Machine-learning estimates, not calculations

Compound  Functional  Remark  Work of separation [J/m^2]
orthorhombic KO(010) covered by rhombohedral Bi(01-12)  estimated r2SCAN+rVV10  this method failed a lab check: work of separation  0.4